Ga₇AlSi₈O₂₈ in No. 1
functional: ML-HSE
estimated band gap: 5.93 eV

CaTe₅ in No. 164
functional: ML-HSE
estimated band gap: 0.00 eV

crystalline AuMn on amorphous HfO2 with 2 O/nm² between them
functional: ML-r²SCAN
remark: a learned potential made the glass; this method failed a lab check
effective work function: 4.96 eV

LiLa₂Y₁₈Te₆Rh₄ in No. 123
functional: ML-GGA-PBEsol
resistivity at 300 K: 109 μΩ cm

boron magnesium oxynitride glass (Mg/(B+Mg) = 0.21, N/(N+O) = 0.5)
functional: ML-r²SCAN with HSE06's shift
remark: a learned potential made the glass; this method failed a lab check
estimated Tauc gap: 5.04 eV

SiGe(100)–Zr₅Si₃ interface
functional: ML-r²SCAN
interface energy: 0.78 J/m²

Cd₂GeSiAs₄ in No. 82
functional: ML-r²SCAN and r²SCAN+rVV10
static dielectric constant: 15.2

LiBeBO₃ in No. 2
functional: ML-r²SCAN
remark: without LO-TO splitting
highest zone-center phonon: 1375 cm-1